Machine-learning estimates, not calculations

ML-predicted r²SCAN+rVV10 predicts that a film of Ta$_{5}$Ge$_{3}$(110) on NaInS$_{2}$(10-14) (remark: this method failed a lab check: work of separation) has a work of separation of 2 J/m².

ML-predicted r²SCAN+rVV10 predicts that P42/mnm V8N(110) on Fm-3m SrS(100) (remark: this method failed a lab check: work of separation) has a work of separation of 1.32 J/m².

ML-predicted r²SCAN+rVV10 gives a film of SrHg(110) on Pm(0001) a work of separation of 1.56 J/m².

ML-predicted r²SCAN+rVV10 gives a film of Pd$_{2}$Ge(10-10) on LaVO$_{4}$(001) (remark: this method failed a lab check: work of separation) a work of separation of 0.9 J/m².

ML-predicted r²SCAN+rVV10 gives a film of Al(111) on Na$_{3}$P(0001) (remark: this method failed a lab check: work of separation) a work of separation of 0.68 J/m².

ML-predicted r²SCAN+rVV10 gives I4/mmm Pt2Si(101) on I4/m Ti5Te4(100) a work of separation of 0.98 J/m².

ML-predicted r²SCAN+rVV10 predicts that a film of Ti$_{3}$AlN(100) on NaI(100) (remark: this method failed a lab check: work of separation) has a work of separation of 0.41 J/m².

ML-predicted r²SCAN+rVV10 predicts that a film of LaSe(100) on Ti$_{4}$O$_{5}$(001) has a work of separation of 1.16 J/m².